Surrogate-model predictions

1. Li(110) (Im-3m) grown on V3S(110) (I-42m): ML-predicted r2SCAN+rVV10 ideal work of separation (W_sep) 1.62 J/m2
2. PbTiO3(110) (Pm-3m) grown on NaScO2(10-14) (R-3m): ML-predicted r2SCAN+rVV10 ideal work of separation (W_sep) 1.05 J/m2
3. Pm-3n V3Si(110) on P6/mmm YGa2(10-11): ML-predicted r2SCAN+rVV10 ideal work of separation (W_sep) 3.27 J/m2
4. Rh(110) (Fm-3m) grown on Ta2B(001) (I4/mcm): ML-predicted r2SCAN+rVV10 ideal work of separation (W_sep) 5.85 J/m2